Neural-network predictions

[ML-r2SCAN with HSE06 band edges] orthorhombic Cu₂ZnGeSe₂S₂ (space group No. 31), Ho atom occupying a Zn lattice site, at the defect's most favorable μ limit (remark: further charges may be stable): defect formation energy at the valence band maximum (q = 0) = 2.35 eV
[ML-r2SCAN with HSE06 band edges] monoclinic Mg₆SeS₅ (space group No. 12), S on the Se site, at the defect's most favorable μ limit (remark: further charges may be stable): defect formation energy at the valence band maximum (q = 0) = -0.04 eV
[ML-r2SCAN with HSE06 band edges] hexagonal KMgP₃O₉ (space group No. 188), I atom occupying an O lattice site, at the defect's most favorable μ limit (remark: further charges may be stable): defect formation energy at the valence band maximum (q = 0) = 3.57 eV
[ML-r2SCAN with HSE06 band edges] triclinic ordered Hf₀.₇₅Ti₀.₂₅O₂ (space group No. 2), Al atom occupying a Ti lattice site, at the defect's most favorable μ limit (remark: further charges may be stable): defect formation energy at the valence band maximum (q = 0) = 1.98 eV
[ML-r2SCAN+rVV10 with HSE06 band edges] monoclinic Zn₂Be₁₁S₁₂ (space group No. 15), N atom occupying a S lattice site, at the defect's most favorable μ limit (remark: further charges may be stable): defect formation energy at the valence band maximum (q = 0) = 2.24 eV
[ML-r2SCAN+rVV10 with HSE06 band edges] monoclinic NaBi₂Se₃Br (space group No. 11), Br on the Se site, at the defect's most favorable μ limit (remark: further charges may be stable): defect formation energy at the valence band maximum (q = 0) = 0.77 eV
[ML-r2SCAN with HSE06 band edges] Sr3(AsO4)2 (space group P21/c), Sr on As's site, in the growth that favours it most (remark: further charges may be stable): defect formation energy at the valence band maximum (q = 0) = 4.97 eV
[ML-r2SCAN+rVV10 with HSE06 band edges] tetragonal ordered CuIn₀.₅Al₀.₅Te₂ (space group No. 82), Mg atom occupying an In lattice site, at the defect's most favorable μ limit (remark: further charges may be stable): defect formation energy at the valence band maximum (q = 0) = 0.63 eV
[ML-r2SCAN with HSE06 band edges] YMgAsO (space group P4/nmm), Y on Mg's site, in the growth that favours it most (remark: further charges may be stable): defect formation energy at the valence band maximum (q = 0) = 2.03 eV
[ML-r2SCAN with HSE06 band edges] hexagonal LuTa₇O₁₉ (space group No. 188), H interstitial, at the defect's most favorable μ limit (remark: further charges may be stable): defect formation energy at the valence band maximum (q = 0) = 1.86 eV
[ML-r2SCAN with HSE06 band edges] rhombohedral magnesium carbonate (space group No. 167), Cl atom occupying an O lattice site, at the defect's most favorable μ limit (remark: further charges may be stable): defect formation energy at the valence band maximum (q = 0) = 4.74 eV
[ML-r2SCAN with HSE06 band edges] orthorhombic AgNiSbS₃ (space group No. 19), Sr atom occupying an Ag lattice site, at the defect's most favorable μ limit (remark: further charges may be stable): defect formation energy at the valence band maximum (q = 0) = 1.95 eV
[ML-r2SCAN with HSE06 band edges] tetragonal ordered Mg₀.₅Hg₀.₅SnP₂ (space group No. 82), Mg on the Hg site, at the defect's most favorable μ limit (remark: further charges may be stable): defect formation energy at the valence band maximum (q = 0) = -0.01 eV
[ML-r2SCAN with HSE06 band edges] tetragonal copper(I) sulfide (space group No. 96), Se atom occupying a S lattice site, at the defect's most favorable μ limit (remark: further charges may be stable): defect formation energy at the valence band maximum (q = 0) = 0.14 eV
[ML-r2SCAN+rVV10 with HSE06 band edges] BeCd7Te8 (space group F-43m), interstitial Te, in the growth that favours it most (remark: further charges may be stable): defect formation energy at the valence band maximum (q = 0) = 1.60 eV
[ML-r2SCAN with HSE06 band edges] monoclinic Tl₃ONS₂ (space group No. 12), Be atom occupying a Tl lattice site, at the defect's most favorable μ limit (remark: further charges may be stable): defect formation energy at the valence band maximum (q = 0) = 2.40 eV
[ML-r2SCAN with HSE06 band edges] ZnAlAsSe (space group R3m), Se on As's site, in the growth that favours it most (remark: further charges may be stable): defect formation energy at the valence band maximum (q = 0) = 1.46 eV
[ML-r2SCAN with HSE06 band edges] monoclinic Sn(TeO₃)₂ (space group No. 14), missing O atom, at the defect's most favorable μ limit (remark: further charges may be stable): defect formation energy at the valence band maximum (q = 0) = 1.58 eV
[ML-r2SCAN+rVV10 with HSE06 band edges] Ge2P2Se6 (space group Pc), Te on Se's site, in the growth that favours it most (remark: further charges may be stable): defect formation energy at the valence band maximum (q = 0) = 0.08 eV
[ML-r2SCAN with HSE06 band edges] orthorhombic LuScSi₂N₂O₄ (space group No. 33), missing Sc atom, at the defect's most favorable μ limit (remark: further charges may be stable): defect formation energy at the valence band maximum (q = 0) = 7.24 eV
[ML-r2SCAN with HSE06 band edges] monoclinic CuHg₂TaS₄ (space group No. 9), missing Hg atom, at the defect's most favorable μ limit (remark: further charges may be stable): defect formation energy at the valence band maximum (q = 0) = 1.20 eV
[ML-r2SCAN with HSE06 band edges] CuGaSe2 (space group I-42d), Mg on Cu's site, in the growth that favours it most (remark: further charges may be stable): defect formation energy at the valence band maximum (q = 0) = 1.10 eV
[ML-r2SCAN with HSE06 band edges] orthorhombic strontium hydride (space group No. 62), Li atom occupying a Sr lattice site, at the defect's most favorable μ limit (remark: further charges may be stable): defect formation energy at the valence band maximum (q = 0) = 2.77 eV
[ML-r2SCAN with HSE06 band edges] monoclinic BeSiAsP (space group No. 9), Hf atom occupying a Si lattice site, at the defect's most favorable μ limit (remark: further charges may be stable): defect formation energy at the valence band maximum (q = 0) = 2.38 eV